{"formula": "hexagonal BiRh₂Te₂", "sg": "P6₃/mmc, hexagonal", "xc": "ML-r²SCAN+rVV10", "highest plasma frequency ω_p in any direction [eV]": 4.79}
{"formula": "orthorhombic Ba₂Fe₂SiO₇", "sg": "Cmm2, orthorhombic", "xc": "ML-r²SCAN+U", "d(log moment)/d(log volume)": 0.08}